Surrogate-model predictions for possibly hypothetical materials (not simulated directly):

Crystal  Theory  Remark  Result
amorphous 33.3Nb2O5·37.3SiO2·29.3TiO2  ML-r2SCAN meta-GGA  a learned potential made the glass  estimated band gap (tail states included) 3.15 eV
amorphous Ge20Te40Se40 (at.%)  ML-r²SCAN+D3  a learned potential made the glass  estimated electronic band gap ignoring tail states 1.24 eV
amorphous Si44Sc30Sr26 oxide  ML-HSE06 hybrid DFT  a learned potential made the glass  estimated band gap (tail states included) 5.53 eV
amorphous As85Mg15 oxide  ML-HSE06 hybrid DFT  a learned potential made the glass  estimated band gap (tail states included) 4.33 eV
amorphous Ge8Se21S71  ML-HSE06 hybrid DFT  a learned potential made the glass  estimated electronic band gap ignoring tail states 2.98 eV
amorphous Ti57Al24Si19 oxide  ML-r2SCAN meta-GGA  a learned potential made the glass  estimated band gap (tail states included) 2.92 eV
amorphous 79.5SiO2·17.5La2O3·3Ta2O5  ML-r2SCAN meta-GGA  a learned potential made the glass  estimated band gap (tail states included) 4.43 eV
amorphous Si0.67Sc0.29Al0.04O1.357N0.318  ML-HSE06 hybrid DFT  a learned potential made the glass  estimated band gap (tail states included) 4.53 eV
amorphous 51.6SiO2·40.9TiO2·7.5Al2O3  ML-r2SCAN meta-GGA  a learned potential made the glass  estimated band gap (tail states included) 3.11 eV
amorphous Ge30Sb25Te21Se24  ML-HSE06 hybrid DFT  a learned potential made the glass  estimated electronic band gap ignoring tail states 1.36 eV
amorphous Sb95Ti5 oxide  ML-HSE06 hybrid DFT  a learned potential made the glass  estimated band gap (tail states included) 3.43 eV
amorphous Si0.81Sc0.15Ta0.04O1.251N0.463  ML-HSE06 hybrid DFT  a learned potential made the glass  estimated band gap (tail states included) 4.24 eV
amorphous (Sc2O3)0.52(Al2O3)0.48  ML-HSE06 hybrid DFT  a learned potential made the glass  estimated band gap (tail states included) 5.22 eV
amorphous As53Se47  ML-r²SCAN+D3  a learned potential made the glass  estimated electronic band gap ignoring tail states 1.59 eV
amorphous Ge45Si8S47  ML-HSE06 hybrid DFT  a learned potential made the glass  estimated electronic band gap ignoring tail states 2.02 eV
amorphous 46.2SiO2·44SrO·9.9La2O3  ML-HSE06 hybrid DFT  a learned potential made the glass  estimated band gap (tail states included) 5.33 eV